At the ML-r²SCAN level, MoIn3N5 in P4/nmm shows a predicted band gap of 0.24 eV.

According to ML-r²SCAN, Cu4Sc3Ge4 in Immm has a phonon-limited resistivity at 300 K of 19.7 μΩ cm.

According to ML-HSE, the (120) surface plane of AlInSb2 in Pna21 (from the bulk band edges) has an ionization energy of 4.93 eV.

At the ML-r²SCAN+rVV10 with HSE06 band edges level, the orthorhombic RuP2(101)/tetragonal AgTcO4(112) heterojunction shows a valence offset (film less substrate) of 1.68 eV.